ML estimates (not simulated directly).

## Cu6CoPd5 (Cmmm)
ML-r2SCAN results
C66: 37 GPa

## YNi8Sr2 (C2/m)
ML-r2SCAN results
C66: 45 GPa

## CaNbAg4Si4 (P4/mmm)
ML-r2SCAN results
C66: 48 GPa

## CaGe2Ni (Cmcm)
ML-r2SCAN results
C66: 40 GPa

## C10H15LaO (P21)
ML-r²SCAN+rVV10 results
C66: 9 GPa

## AgPdAlSe4 (P4122)
ML-r2SCAN results
C66: 17 GPa

## potassium superoxide (Pbca)
ML-r2SCAN results
C66: 15 GPa

## Pd2MoO6 (P-1)
ML-r²SCAN+rVV10 results
C66: 45 GPa

## SrLa2O4 (P1)
ML-r2SCAN results
C66: 40 GPa

## yttrium niobate (P2/c)
ML-r2SCAN results
C66: 64 GPa

## YMg4O (Pmma)
ML-r2SCAN results
C66: 50 GPa

## Ta3Sn9GeSe10 (I4/mmm)
ML-r²SCAN+rVV10 results
C66: 43 GPa

## SrAgTi2Ge (Imm2)
ML-r2SCAN results
C66: 42 GPa

## Zr2Ti2BP2Pd (P-4m2)
ML-r²SCAN+rVV10 results
C66: 98 GPa

## Pu3RuI3 (P21/m)
ML-r²SCAN+rVV10 results
C66: 17 GPa

## Hg4InGa7O16 (C2/m)
ML-r2SCAN results
C66: 48 GPa